Within ML-HSEsol, Ga2 Ge1 Mg1 P4 (space group No. 121) is found to have a formation energy of -0.43 eV per atom.